Properties predicted by machine learning for materials that may not exist.

β-TeO3(0001) with a tetragonal Ba2ZrO4(001) overlayer | ML-r2SCAN+rVV10 with HSE06 band edges | valence band discontinuity ΔE_v (positive if higher in Ba2ZrO4): 1.85 eV
amorphous Hf66Sc20Si9Zr5 oxide | ML-r2SCAN+rVV10 (remark: a learned potential made the glass) | Young's modulus E: 140 GPa
Ta6O13(WO3)2 (P63/m), W vacancy (V_W), in the growth that favours it most | ML-r2SCAN+rVV10 with HSE06 band edges (remark: further charges may be stable) | E_form (E_F at midgap): 3.25 eV
YWN3 (Cmcm) | ML-r2SCAN (remark: without LO-TO splitting) | highest-frequency Γ mode without LO–TO splitting: 993 1/cm
Ba2(Se2O5)(SeO3) (P-1) | ML-r2SCAN | compression modulus: 29.9 GPa
In0.0625Al0.5625Ga0.375As/GaAs heterojunction, coherently strained to (001)-oriented GaSb | ML-HSE06 + SOC (remark: this method failed a lab check) | conduction band discontinuity ΔE_c (positive if higher in GaAs): -0.49 eV
rhombohedral RbSmS2(10-11)/perovskite GdScO3(100) interface | ML-r2SCAN+rVV10 (remark: this method failed a lab check) | work of separation per unit area: 0.79 J m⁻²
Rb2Bi2Al2O7 (P-3m1) | ML-r2SCAN | effective hole mass: 6.9 m0